Values estimated by a neural network for known or invented materials

Q: What does ML-r²SCAN+rVV10 with HSE06 band edges give for I41md NbP(001) on Fm-3m CaF2(111) (remark: this method failed a lab check)?
A: The electron barrier is 2.33 eV.

Task: estimate the ML-r²SCAN+rVV10 with HSE06 band edges result for a film of Pd (111) on CuGaS₂ (110) (remark: this method failed a lab check).
Answer: electron barrier 1.05 eV

Q: What does ML-r²SCAN+rVV10 with HSE06 band edges give for a film of Sn (110) on K₂HgO₂ (110) (remark: this method failed a lab check)?
A: The electron barrier is 0.59 eV.

Task: estimate the ML-r²SCAN+rVV10 with HSE06 band edges result for a film of TaIr₃ (100) on InP (110) (remark: this method failed a lab check).
Answer: electron barrier 0.30 eV

Q: What does ML-r²SCAN+rVV10 with HSE06 band edges give for Pm-3m CoGa(111) on I-42m Cu2CdSnTe4(001) (remark: this method failed a lab check)?
A: The electron barrier is 0.18 eV.

Task: estimate the ML-r²SCAN+rVV10 with HSE06 band edges result for a film of PrMg (100) on SiC (100) (F4̄3m) (remark: this method failed a lab check; 4f levels left out).
Answer: electron barrier 0.44 eV

Q: What does ML-r²SCAN+rVV10 with HSE06 band edges give for a film of Y₂C (101̄4) on MgGeAs₂ (100) (remark: this method failed a lab check)?
A: The electron barrier is 0.55 eV.

Q: What does ML-r²SCAN+rVV10 with HSE06 band edges give for a film of LaMg (110) on Bi₂O₂Se (112) (remark: this method failed a lab check)?
A: The electron barrier is -0.67 eV.

Q: What does ML-r²SCAN+rVV10 with HSE06 band edges give for a film of Nb₃Si₂ (100) on CrN (100) (remark: this method failed a lab check)?
A: The electron barrier is 0.42 eV.

Task: estimate the ML-r²SCAN+rVV10 with HSE06 band edges result for a film of Pt₂Si (101) on Ca₃PN (100), lattice match 3 (remark: this method failed a lab check).
Answer: electron barrier 1.50 eV

Task: estimate the ML-r²SCAN+rVV10 with HSE06 band edges result for a film of RhSi (100) on Si₂N₂O (100) (remark: this method failed a lab check).
Answer: electron barrier 4.05 eV

Task: estimate the ML-r²SCAN+rVV10 with HSE06 band edges result for Im-3m Ta(110) on I4/mmm Ba2ZrS4(001) (remark: this method failed a lab check).
Answer: electron barrier -1.06 eV

Task: estimate the ML-r²SCAN+rVV10 with HSE06 band edges result for a film of FeCo (110) on AgAlTe₂ (110) (remark: this method failed a lab check).
Answer: electron barrier 0.80 eV

Task: estimate the ML-r²SCAN+rVV10 with HSE06 band edges result for a film of WSi₂ (001) on hexagonal CuAlO₂ (101̄0) (remark: this method failed a lab check).
Answer: electron barrier 1.43 eV

Task: estimate the ML-r²SCAN+rVV10 with HSE06 band edges result for Fm-3m Ag(100) on I41/amd ScPO4(100) (remark: this method failed a lab check).
Answer: electron barrier 1.92 eV

Task: estimate the ML-r²SCAN+rVV10 with HSE06 band edges result for a film of Mo (110) on BaSrTi₂O₆ (110) [perovskite (100)] (remark: this method failed a lab check).
Answer: electron barrier 0.22 eV

Q: What does ML-r²SCAN+rVV10 with HSE06 band edges give for a film of TmMg (100) on BaHfN₂ (001) (remark: this method failed a lab check; 4f levels left out)?
A: The electron barrier is -0.02 eV.

Q: What does ML-r²SCAN+rVV10 with HSE06 band edges give for P4/mmm TaRu(101) on C2/c BiO2(11-1) (remark: this method failed a lab check)?
A: The electron barrier is 0.18 eV.

Q: What does ML-r²SCAN+rVV10 with HSE06 band edges give for a film of SrPd₅ (101̄0) on CaGa₄O₇ (100) (remark: this method failed a lab check)?
A: The electron barrier is 1.09 eV.

Q: What does ML-r²SCAN+rVV10 with HSE06 band edges give for a film of WN (101̄0) on tetragonal ZrO₂ (101) (remark: this method failed a lab check)?
A: The electron barrier is 1.90 eV.

Task: estimate the ML-r²SCAN+rVV10 with HSE06 band edges result for a film of ScPt₃ (100) on hexagonal MoTe₂ (0001) (remark: this method failed a lab check).
Answer: electron barrier 0.46 eV

Q: What does ML-r²SCAN+rVV10 with HSE06 band edges give for a film of Ir₂P (100) on SrAl₄O₇ (001) (remark: this method failed a lab check)?
A: The electron barrier is 2.43 eV.

Q: What does ML-r²SCAN+rVV10 with HSE06 band edges give for Cmcm TiSi2(010) on Fm-3m MgO(100) (remark: this method failed a lab check)?
A: The electron barrier is 2.36 eV.

Task: estimate the ML-r²SCAN+rVV10 with HSE06 band edges result for I4/mmm In(101) on P-1 HfZrO4(110) [baddeleyite (110)], fit 2 (remark: this method failed a lab check).
Answer: electron barrier 1.57 eV